Q: What does ML-r2SCAN+rVV10 give for BaYCuTe2S (Cmcm) (at 300 K)?
A: The volumetric heat capacity at constant volume is 1.4 MJ/(m³ K).

Q: What does ML-r2SCAN+SOC give for KRbTl2O2 (Pmmn)?
A: The magnitude of the valence-band spin splitting is 0.0 meV.

Q: What does ML-r2SCANh give for LiScTe2 (R-3m)?
A: The magnetization M is 0.00 μ_B/atom.

Q: What does ML-r2SCAN meta-GGA give for NbCu3 (I4/mmm)?
A: The longitudinal wave speed cL is 5.3 km/s.